Output of a DFT surrogate for known or invented materials (not first-principles results).

With ML-RPBE, we obtain for the (10-11) rhombohedral Mg1 O3 Te1 surface [R-3] a ΔE_H (RPBE) of 0.84 eV.